ML-r2SCAN+rVV10 with HSE06 band edges gives Fm-3m PbS(100) on I-42m Cu2CdSnTe4(001) an E_v(PbS) - E_v(Cu2CdSnTe4) of -0.13 eV.

ML-r2SCAN+rVV10 with HSE06 band edges gives SnF4(001) [I4/mmm] on SiS2(100) [Ibam] an E_v(SnF4) - E_v(SiS2) of -4.86 eV.

ML-r2SCAN+rVV10 with HSE06 band edges predicts that WSe2(0001) [P6_3/mmc] on BaBr2(001) [Pnma] has an E_v(WSe2) - E_v(BaBr2) of 1.29 eV.

ML-r2SCAN+rVV10 with HSE06 band edges gives As2Te3(201) [C2/m] on SbI3(0001) [R-3] an E_v(As2Te3) - E_v(SbI3) of 1.25 eV.

ML-r2SCAN+rVV10 with HSE06 band edges gives CaPtO3(001) [Cmcm] on HfZrO4(001) [P-1] [baddeleyite (001)] an E_v(CaPtO3) - E_v(HfZrO4) of 1.15 eV.

ML-r2SCAN+rVV10 with HSE06 band edges predicts that P43212 ZnP2(001) on R-3m LaCuO2(01-12) has an E_v(ZnP2) - E_v(LaCuO2) of 1.16 eV.

ML-r2SCAN+rVV10 with HSE06 band edges predicts that C2/c Ta2O5(110) on P4/nmm CaHCl(001) has an E_v(Ta2O5) - E_v(CaHCl) of 0.10 eV.

ML-r2SCAN+rVV10 with HSE06 band edges gives Ga2Te5(100) [I4/m] on La2O2S(01-11) [P-3m1] an E_v(Ga2Te5) - E_v(La2O2S) of -0.09 eV.

ML-r2SCAN+rVV10 with HSE06 band edges gives P212121 BaGeO3(001) on Fm-3m BaF2(111) an E_v(BaGeO3) - E_v(BaF2) of 2.13 eV.

ML-r2SCAN+rVV10 with HSE06 band edges predicts that Imma NiFe2O4(100) [spinel (110)] on P-3m1 Mg3Sb2(10-11) has an E_v(NiFe2O4) - E_v(Mg3Sb2) of -1.72 eV.

ML-r2SCAN+rVV10 with HSE06 band edges predicts that ScAuSn(110) [F-43m] on NaMgAs(001) [P4/nmm], lattice match 2 has an E_v(ScAuSn) - E_v(NaMgAs) of 1.21 eV.

ML-r2SCAN+rVV10 with HSE06 band edges gives RbLuS2(0001) [R-3m] on ThO2(111) [Fm-3m] an E_v(RbLuS2) - E_v(ThO2) of 4.79 eV.

ML-r2SCAN+rVV10 with HSE06 band edges predicts that InGaSb2(100) [P-4m2] [zincblende (110)] on BaTiO3(210) [P4mm] has an E_v(InGaSb2) - E_v(BaTiO3) of 3.01 eV.

ML-r2SCAN+rVV10 with HSE06 band edges gives GeS(001) [Pnma] on BaSe(100) [Fm-3m] an E_v(GeS) - E_v(BaSe) of 0.57 eV.

ML-r2SCAN+rVV10 with HSE06 band edges predicts that I41/amd HfSiO4(100) on F-43m ZnSe(110) has an E_v(HfSiO4) - E_v(ZnSe) of -3.25 eV.

ML-r2SCAN+rVV10 with HSE06 band edges predicts that CaF2(111) [Fm-3m] on PbO2(10-11) [P3_121] has an E_v(CaF2) - E_v(PbO2) of -1.78 eV.

ML-r2SCAN+rVV10 with HSE06 band edges predicts that CdP2(100) [Pna2_1] on ScAlO3(100) [Pnma] has an E_v(CdP2) - E_v(ScAlO3) of 3.12 eV.

ML-r2SCAN+rVV10 with HSE06 band edges gives B(11-20) [R-3m] on CdTe(100) [F-43m], lattice match 2 an E_v(B) - E_v(CdTe) of 0.93 eV.

ML-r2SCAN+rVV10 with HSE06 band edges predicts that NaF(100) [Fm-3m] on AlSb(110) [F-43m] has an E_v(NaF) - E_v(AlSb) of -5.76 eV.

ML-r2SCAN+rVV10 with HSE06 band edges gives P63mc ZnO(0001)A on Pmn21 Ag3PSe4(010) an E_v(ZnO) - E_v(Ag3PSe4) of -1.47 eV.

ML-r2SCAN+rVV10 with HSE06 band edges gives CuRhO2(10-14) [R-3m] on FeSi(100) [P2_13] an E_v(CuRhO2) - E_v(FeSi) of -0.32 eV.

ML-r2SCAN+rVV10 with HSE06 band edges gives Na2PtO2(001) [Immm] on CeO2(111) [Fm-3m] an E_v(Na2PtO2) - E_v(CeO2) of 1.84 eV.

ML-r2SCAN+rVV10 with HSE06 band edges gives I41/a SrZnF4(001) on Fd-3m Ge(100), fit 3 an E_v(SrZnF4) - E_v(Ge) of -6.18 eV.

ML-r2SCAN+rVV10 with HSE06 band edges predicts that BaHfN2(001) [P4/nmm] on AgAlSe2(101) [I-42d] has an E_v(BaHfN2) - E_v(AgAlSe2) of 1.55 eV.